Q: What does ML-r²SCAN give for Li3AlS2 (P-3m1)?
A: The electron effective mass is 0.41 m_e.

Task: estimate the ML-r²SCAN+rVV10 result for ordered Hg$_{0.4}$Zn$_{0.6}$Te (I-42d, no. 122).
Answer: electron effective mass 0.071 m_e

Q: What does ML-r²SCAN give for BaAlSi$_{4}$O$_{3}$N$_{5}$ (P2$_{1}$, no. 4)?
A: The electron effective mass is 0.62 m_e.

Q: What does ML-r²SCAN+rVV10 give for C$_{16}$H$_{20}$Br$_{2}$CuMnN$_{6}$O$_{2}$ (P-1, no. 2)?
A: The electron effective mass is 13.4 m_e.